Estimated by a model fitted to DFT

CoAl(110) on Si-ended CoSi(111) (FeSi structure) by surrogate r2SCAN+rVV10 (remark: this method has passed no lab check, and failed one on pairs that react) -> work of separation 3.74 J m⁻²
film of YNi₂ (110) on Ta₃Al₂C (110) by surrogate r2SCAN+rVV10 -> work of separation 4.45 J m⁻²
SrVO₃ (110)–Ca (111) interface by surrogate r2SCAN+rVV10 (remark: this method has passed no lab check, and failed one on pairs that react) -> work of separation 1.94 J m⁻²
film of MgAu (110) on Co₂Si (100) by surrogate r2SCAN+rVV10 -> work of separation 2.8 J m⁻²
film of PtTe (0001) on LaRh (001) by surrogate r2SCAN+rVV10 -> work of separation 1.67 J m⁻²
film of LaSn₃ (100) on monoclinic Ga₂O₃ (100) by surrogate r2SCAN+rVV10 (remark: this method failed a lab check: work of separation) -> work of separation 0.94 J m⁻²
film of Y₂C (0001) on TaB (010) by surrogate r2SCAN+rVV10 -> work of separation 3.59 J m⁻²
P63/mmc Os(0001) on Cmcm Fe3Al2Si4(001) by surrogate r2SCAN+rVV10 -> work of separation 4.37 J m⁻²